Properties predicted by machine learning (not first-principles results).

* Ca<sub>2</sub>O<sub>5</sub>Te in I4mm: ML-DFT-r2SCAN r2SCAN gap without the coupling 2.41 eV
* Rb2HgSeS in P21/m: ML-DFT-r2SCAN r2SCAN gap without the coupling 1.44 eV